Estimates, from a fitted model

# ML-estimated bulk modulus [GPa]
As1 Mg1 O1 Sm1 85
Ca3 Cl1 Mo2 Na1 O11 61
Nb0.33Mo0.67B2 (niobium molybdenum boride) 283
Cd3.5In1.5Si3 (cadmium indium silicide) 59
TiCuO3 (titanium copper oxide) [Pnma] 98
AlSiRh6C4 234
SiTe3 17.5
FeSb 84
NaH4Ge0.1C0.9SNO2 14.8
SrV2 53
NdRu2S2 (neodymium ruthenium sulfide) 127
Se3Tl2 22.2
Ag3 Cs1 O6 Rh2 67
Hf4InAu3 intermetallic 144
Zn0.99Ba0.01O2H2 [P-3m1] 34.1
La4Sb2O9 69